Calculated results with some random noise added

We ran approximate DFT-HSE06 on hafnium-site barium adjacent to hafnium-site calcium in monoclinic hafnium oxide [P2_1/c, No. 14] (remark: the host may rearrange around Ba_Hf–Ca_Hf(+1); a lower state of Ba_Hf–Ca_Hf(+1) may be missing; the host may rearrange around Ba_Hf–Ca_Hf(0)) and found that its trap level Et − Ev (+/0) is 1.01 eV.